1. amorphous S51Si28Ge21: ML-r2SCAN+D3 (remark: a learned potential made the glass) formation energy per atom (ΔEf) -0.35 eV per atom
2. C5Zr4 (space group P63/mcm), (10-12) surface: ML-DFT-r2SCAN workfunction 3.33 eV